Estimated by a model fitted to DFT

fcc Pb (111)/orthorhombic NiSi (111) was studied in surrogate r2SCAN+rVV10, where its work of separation equals 2.11 J/m².

Sb (0001) on a SiO2 (001) (α-cristobalite type) substrate was studied in surrogate r2SCAN+rVV10 (remark: this method failed a lab check: a work of adhesion's change between two substrates), where its work of separation equals 0.81 J/m².